Surrogate-model predictions

| Formula | Functional | Remark | Work of separation [J/m²] |
|---|---|---|---|
| Al3Sc(111)/Bi2O3(010) interface | ML-predicted r2SCAN+rVV10 | this method failed a lab check: a work of adhesion's change between two substrates | 1.2 |
| Pt2Ge(10-10) on a Nb5Se4(110) substrate | ML-predicted r2SCAN+rVV10 | - | 1.75 |
| Pnma Pt2Ge3(100) on Pm-3m Ti3InN(100) | ML-predicted r2SCAN+rVV10 | - | 3.35 |
| Pm-3n Mo3Si(100) on P6/mmm YSi2(11-20) | ML-predicted r2SCAN+rVV10 | - | 3.38 |
| WC(10-10) on a Ca2Ta2O7(100) substrate | ML-predicted r2SCAN+rVV10 | this method failed a lab check: work of separation | 1.09 |
| Ti2C(100) on an ErSb(100) substrate | ML-predicted r2SCAN+rVV10 | - | 2.28 |
| Mo2GaC(0001) on a cubic ZnS(100) substrate | ML-predicted r2SCAN+rVV10 | this method failed a lab check: work of separation | 2.8 |
| P212121 BaGeO3(001) on Pnma MgB4(001) | ML-predicted r2SCAN+rVV10 | - | 1.4 |
| Ti5Si3(10-10) on a Ni3C(01-12) substrate | ML-predicted r2SCAN+rVV10 | - | 4.69 |
| Fm-3m Co2FeAl(100) on Fm-3m Au(110) | ML-predicted r2SCAN+rVV10 | - | 3.5 |
| Ni(111) on Al-ended LiAlO2(101) (γ-LiAlO2 structure) | ML-predicted r2SCAN+rVV10 | this method failed a lab check: a work of adhesion's change between two substrates | 1.58 |
| SrCO3(101) on a t-ZrO2(001) substrate | ML-predicted r2SCAN+rVV10 | - | 0.97 |